Learned estimates of DFT results

1. face-centered cubic Rh (100) on top of tetragonal AgAlSe₂ (101): ML-r2SCAN+rVV10 with HSE06 band edges (remark: this method failed a lab check) electron injection barrier 1.01 eV
2. Sr₃Al₄PbF₂₀ (I4₁/a, #88): ML-r2SCAN ΔHf -3.85 eV atom⁻¹
3. Ca₃In₂P₄ (010) surface (Pnnm, #58), from the bulk band edges: ML-r2SCAN+rVV10 VBM depth below vacuum 3.26 eV
4. LiGa₂AsSe₂ (P3₂21, #154): ML-r2SCAN+rVV10 modulus of rigidity (G) 26.6 GPa
5. amorphous Te-Ba-O (cation ratio Te:Ba = 68:32): ML-r2SCAN (remark: a learned potential made the glass) ε(0) 15.4
6. AcSm2Th4N7 (P1): ML-r2SCAN (remark: 4f levels left out) predicted band-gap energy 0.00 eV
7. SrNiAg5PdAu11 (Imm2): ML-r2SCAN ΔHf -0.15 eV atom⁻¹
8. Pt2AuIn2 (P4/mbm), (211) surface: ML-r2SCAN E_vac − EF 4.60 eV
9. CaAl₂Si₂O₈ (P-1, #2), substitutional Li impurity at the Ca site (LiCa): ML-HSE06 (remark: further charges may be stable) transition level ε(0/1-) measured from the VBM 0.79 eV
10. Cu₃PSe₄ (I-42m, #121), Cu monovacancy (VCu): ML-HSE06 (remark: further charges may be stable) transition level ε(0/1-) measured from the VBM 0.03 eV
11. Mg₇Ga₆Bi₂O₁₀ (Aem2, #39): ML-r2SCAN predicted band-gap energy 0.00 eV
12. P-3m1 HfS2(0001) on P212121 GeF2(101): ML-r2SCAN+rVV10 with HSE06 band edges valence band lineup (HfS₂ measured from GeF₂) 0.31 eV
13. amorphous germanium-tellurium-selenium-sulfur (31 at.% Ge, 26 at.% Te, 20 at.% Se and 23 at.% S): ML-r2SCAN+rVV10 (remark: a learned potential made the glass) Young modulus 18.5 GPa
14. SrCa(CO3)2 (Pmc21), N on O's site: ML-r2SCAN with HSE06 band edges (remark: further charges may be stable) transition level ε(0/1-) measured from the VBM 2.88 eV
15. amorphous HfO₂/crystalline TaTi interface, with 2 interfacial O atoms per nm²: ML-r2SCAN (remark: a learned potential made the glass) unrelaxed work of separation 3.74 J m⁻²
16. CsYHf₂Te₆ (Cmc2₁, #36): ML-HSEsol (remark: without LO-TO splitting) highest optical phonon frequency at Γ 197 cm-1